Estimated by a model fitted to DFT

Q: What does ML-DFT-r2SCAN give for W_i migration in corundum aluminum(III) oxide (neutral charge state)?
A: The migration barrier is 2.56 eV.

Task: estimate the ML-DFT-r2SCAN result for Mn_i migration in zinc-blende ZnTe (1+ charge state).
Answer: migration barrier 0.49 eV

Task: estimate the ML-DFT-r2SCAN result for Ru_i migration in zinc-blende indium monophosphide (2+ charge state).
Answer: migration barrier 1.33 eV

Q: What does ML-predicted DFT-HSE06 give for Pd migration by the interstitial mechanism in GaSb (F-43m) (zinc-blende, charge 0)?
A: The migration barrier is 0.24 eV.

Q: What does ML-predicted DFT-r2SCAN give for Vac_Ga-mediated Zr_Ga diffusion in wurtzite gallium mononitride (2- charge state)?
A: The migration barrier is 2.37 eV.

Q: What does ML-predicted DFT-HSE06 give for I migration by the vacancy mechanism in HfO2 (P21/c) (monoclinic, on O's site, paired with a vacancy of O, charge +3)?
A: The migration barrier is 2.71 eV.

Task: estimate the ML-DFT-r2SCAN result for Vac_Cd-mediated Hf_Cd diffusion in zinc-blende cadmium(II) telluride (neutral charge state).
Answer: migration barrier 1.3 eV

Q: What does ML-predicted DFT-r2SCAN give for C_i migration in rock-salt magnesium monoxide (2+ charge state)?
A: The migration barrier is 2.23 eV.

Task: estimate the ML-DFT-r2SCAN result for interstitial vanadium diffusion in ordered crystalline indium gallium zinc oxide (3+ charge state).
Answer: migration barrier 1.09 eV

Task: estimate the ML-estimated DFT-r2SCAN result for B migration by the interstitial mechanism in WSe2 (P63/mmc) (bulk 2H, charge +3).
Answer: migration barrier 1.06 eV

Task: estimate the estimated DFT-HSE06 result for H_i migration in β-gallium sesquioxide (1- charge state).
Answer: migration barrier 0.99 eV

Q: What does surrogate DFT-r2SCAN give for Vac_Nb-mediated Te_Nb diffusion in bcc columbium?
A: The migration barrier is 1.16 eV.

Q: What does estimated DFT-r2SCAN give for Vac_C-mediated Sc_C diffusion in rock-salt titanium(IV) carbide?
A: The migration barrier is 4.96 eV.

Q: What does surrogate DFT-HSE06 give for As_i migration in hexagonal lanthanum sesquioxide (5+ charge state)?
A: The migration barrier is 1.87 eV.

Task: estimate the ML-DFT-HSE06 result for Vac_C-mediated Ag_C diffusion in diamond-cubic carbon (neutral charge state).
Answer: migration barrier 8.72 eV

Q: What does estimated DFT-r2SCAN give for C_i migration in bixbyite diindium trioxide (4+ charge state)?
A: The migration barrier is 1.64 eV.

Task: estimate the ML-predicted DFT-HSE06 result for F migration by the vacancy mechanism in BeO (P63mc) (wurtzite, on O's site, paired with a vacancy of O, charge +3).
Answer: migration barrier 1.99 eV

Q: What does ML-predicted DFT-r2SCAN give for interstitial vanadium diffusion in monoclinic zirconium(IV) oxide (2+ charge state)?
A: The migration barrier is 2.75 eV.

Q: What does ML-estimated DFT-r2SCAN give for Vac_N-mediated S_N diffusion in wurtzite aluminium nitride (neutral charge state)?
A: The migration barrier is 5.16 eV.

Q: What does surrogate DFT-r2SCAN give for In_i migration in wurtzite zinc monoxide (3+ charge state)?
A: The migration barrier is 1.08 eV.

Task: estimate the ML-predicted DFT-HSE06 result for Cu migration by the interstitial mechanism in LaAlO3 (R-3c) (rhombohedral, charge 0).
Answer: migration barrier 1.18 eV

Q: What does surrogate DFT-HSE06 give for Ga_i migration in rutile germanium(IV) oxide (3+ charge state)?
A: The migration barrier is 0.28 eV.

Task: estimate the ML-DFT-HSE06 result for In_i migration in 4H-carborundum (1+ charge state).
Answer: migration barrier 2.17 eV

Task: estimate the estimated DFT-r2SCAN result for Zr_i migration in orthorhombic yttrium(III) fluoride (neutral charge state).
Answer: migration barrier 0.96 eV

Q: What does surrogate DFT-r2SCAN give for Vac_Si-mediated Zr_Si diffusion in diamond-cubic elemental silicon (1+ charge state)?
A: The migration barrier is 2.26 eV.

Q: What does ML-DFT-r2SCAN give for F migration by the vacancy mechanism in Ni (Fm-3m) (fcc, on Ni's site, paired with a vacancy of Ni)?
A: The migration barrier is 1.05 eV.

Q: What does ML-estimated DFT-r2SCAN give for Sn_i migration in ordered zinc-blende InGaAs2 (neutral charge state)?
A: The migration barrier is 0.61 eV.

Task: estimate the ML-DFT-r2SCAN result for Cu_i migration in garnet Y3Al5O12 (neutral charge state).
Answer: migration barrier 0.33 eV

Task: estimate the ML-predicted DFT-r2SCAN result for Vac_Si-mediated Ge_Si diffusion in orthorhombic nickel monosilicide.
Answer: migration barrier 1.63 eV

Q: What does ML-estimated DFT-HSE06 give for P_i migration in zircon-type hafnium(IV) silicate (3+ charge state)?
A: The migration barrier is 1.62 eV.

Task: estimate the surrogate DFT-r2SCAN result for Vac_Ti-mediated Ca_Ti diffusion in rutile titanium(IV) oxide (6- charge state).
Answer: migration barrier 1.86 eV

Task: estimate the estimated DFT-r2SCAN result for Sb migration by the interstitial mechanism in MoS2 (P63/mmc) (bulk 2H, charge +3).
Answer: migration barrier 1.4 eV